Estimated by a model fitted to DFT

## silicon, Zn-on-Si substitution adjacent to the In-on-Si substitution
ML-predicted HSE06 results
binding energy (positive if they attract) (In_Si(0) + Zn_Si(+1) → In_Si–Zn_Si(+1)): 1.47 eV

## monoclinic HfO2, nearest-neighbor pair of an extra, interstitial F atom and Nb replacing a Hf atom
estimated HSE06 results
stabilization energy of the pair in Nb_Hf(-1) + F_i(-1) → Nb_Hf–F_i(-2): -0.03 eV

## wurtzite GaN, extra F atom between lattice sites immediately neighbouring one As atom in place of a host N atom
surrogate HSE06 results
fixed-charge binding energy (q = +2): 1.42 eV